According to ML-HSE06 with spin–orbit coupling, the In0.9375Ga0.0625P/cadmium sulfide heterojunction, (110) orientation, at the in-plane lattice constant of InP (remark: this method failed a lab check) has a hole barrier from the first layer into the second of 0.94 eV.

At the ML-PBE0 level, Cs2Al2O(PO4)2 (#36) shows a static permittivity of 6.02.

According to ML-r2SCAN, the (310) surface of NbTc4Si3 (niobium technetium silicide) (#140) has a work function of 4.50 eV.

At the ML-r2SCAN level, Pd5AuGe (palladium gold germanide) (#123) shows a plasma frequency of 5.55 eV.